# Properties predicted by machine learning for materials that may not exist (not simulated directly)

1. VO(NO4) (space group P3121), 300 K: ML-r²SCAN lattice contribution to thermal conductivity in the isotopically pure limit 1.81 W/(m·K)
2. BiCo2GaO5 (space group P21/c): ML-r²SCAN lattice contribution to the thermal conductivity at 300 K (directional average, single isotope per element, r2SCAN + BTE) 4.1 W/(m·K)
3. Ba3TaF10 (space group Cmcm), 300 K: ML-r²SCAN lattice contribution to thermal conductivity in the isotopically pure limit 1.22 W/(m·K)
4. Ge7MoTe16 (space group P-1): ML-r2SCAN+rVV10 lattice contribution to the thermal conductivity at 300 K (directional average, single isotope per element, r2SCAN + BTE) 1.15 W/(m·K)
5. CaCu2MoO6 (space group P21/m): ML-r²SCAN lattice contribution to the thermal conductivity at 300 K (directional average, single isotope per element, r2SCAN + BTE) 3.13 W/(m·K)
6. KPS3BrH3 (space group P63), 300 K: ML-r²SCAN lattice contribution to thermal conductivity in the isotopically pure limit 0.56 W/(m·K)
7. Hg2Ge2AsN3 (space group C2): ML-r2SCAN+rVV10 lattice contribution to the thermal conductivity at 300 K (directional average, single isotope per element, r2SCAN + BTE) 2.39 W/(m·K)
8. Ta6GeTe15O2 (space group I4/mmm), at 300 K: ML-r²SCAN lattice contribution to thermal conductivity in the isotopically pure limit 3.6 W/(m·K)
9. PON (phosphorus oxynitride) (space group Cc): ML-r²SCAN lattice contribution to the thermal conductivity at 300 K (directional average, single isotope per element, r2SCAN + BTE) 27.3 W/(m·K)
10. Fr2TlLuF6 (space group C2/c), at 300 K: ML-r²SCAN lattice contribution to thermal conductivity in the isotopically pure limit 0.57 W/(m·K)
11. TiHg3Bi2O8 (space group P1): ML-r²SCAN lattice contribution to the thermal conductivity at 300 K (directional average, single isotope per element, r2SCAN + BTE) 1.43 W/(m·K)
12. Ba3AlIrO6 (space group R-3c), 300 K: ML-r²SCAN lattice contribution to thermal conductivity in the isotopically pure limit 5.1 W/(m·K)
13. Mg3Al4C4S (space group P21), temperature: 300: ML-r2SCAN+rVV10 lattice contribution to the thermal conductivity at 300 K (directional average, single isotope per element, r2SCAN + BTE) 12.4 W/(m·K)
14. HoCrSe3 (space group Pnma), at 300 K: ML-r2SCAN+rVV10 lattice contribution to thermal conductivity in the isotopically pure limit 2.43 W/(m·K)
15. RbMgS3 (space group P42/mnm): ML-r²SCAN lattice contribution to the thermal conductivity at 300 K (directional average, single isotope per element, r2SCAN + BTE) 1.49 W/(m·K)
16. Li2MgBeTe3 (space group C2/m): ML-r2SCAN+rVV10 lattice contribution to the thermal conductivity at 300 K (directional average, single isotope per element, r2SCAN + BTE) 2.17 W/(m·K)
17. MgGa2SnN4 (space group I-4): ML-r²SCAN lattice contribution to the thermal conductivity at 300 K (directional average, single isotope per element, r2SCAN + BTE) 71 W/(m·K)
18. AuGaSeS (space group Cc): ML-r2SCAN+rVV10 lattice contribution to the thermal conductivity at 300 K (directional average, single isotope per element, r2SCAN + BTE) 1.68 W/(m·K)
19. Sr6CeIr2O12 (space group C2/m), 300 K: ML-r2SCAN+U lattice contribution to thermal conductivity in the isotopically pure limit 2.46 W/(m·K)
20. Ba2AlTiTe5 (space group Cmc21), at 300 K: ML-r2SCAN+rVV10 lattice contribution to thermal conductivity in the isotopically pure limit 1.37 W/(m·K)
21. Be32AlB7P8S32 (space group P2/c), at 300 K: ML-r2SCAN+rVV10 lattice contribution to thermal conductivity in the isotopically pure limit 44 W/(m·K)
22. CrF3 (chromium(III) fluoride) (space group R-3c), 300 K: ML-r2SCAN+U lattice contribution to thermal conductivity in the isotopically pure limit 19.5 W/(m·K)
23. Be2ZnSe3 (space group Fdd2), temperature: 300: ML-r²SCAN lattice contribution to the thermal conductivity at 300 K (directional average, single isotope per element, r2SCAN + BTE) 19.6 W/(m·K)
24. MgLa2Cr2O7 (space group P-1), 300 K: ML-r2SCAN+U lattice contribution to thermal conductivity in the isotopically pure limit 5.2 W/(m·K)